# Machine-learning estimates for real and hypothetical materials (not calculations)

Fm-3m VN(100) on I41/amd HfSiO4(100) by ML-r2SCAN+rVV10 with HSE06 band edges (remark: this method failed a lab check) -> Schottky barrier height for electrons 2.42 eV